A machine-learned model estimated all of the following values to approximate the stated functional; they are not calculations or measurements. Some random noise has been added.

For the Mo$_3$Ga/Si(001) heterointerface hosting an interstitial Ti atom (remark: an idealized interface), the ML-estimated r²SCAN bulk-to-interface segregation energy is about -3.1 eV.
The short answer is that the ML-estimated r²SCAN segregation energy (final minus initial energy as the dopant leaves the semiconductor interior for the best interface site) for an interface between Pt$_2$Si and SiGe(001) containing one Cl atom in an interstitial position (remark: an idealized interface) is -2.6 eV.
The short answer is that the ML-estimated r²SCAN segregation energy per atom (most stable interface position minus a position inside the semiconductor) for S occupying one Ge site at the interface that Ge(111) forms with Ag (fcc) (remark: an idealized interface) is about -2.2 eV.
In the case of an interstitial Na atom at the interface that Si(110) forms with Pt (fcc) (remark: an idealized interface), the interface segregation energy (referenced to the dopant inside the semiconductor, negative if the best interface site attracts it) from ML-estimated r²SCAN is -2.3 eV.
The interface segregation energy (lowest-energy interface site minus semiconductor bulk site) obtained with ML-estimated r²SCAN for the B interstitial at the interface of Mo$_3$Ga (relaxed from COD 4003990) on Si(110) (remark: an idealized interface) is -3.3 eV.
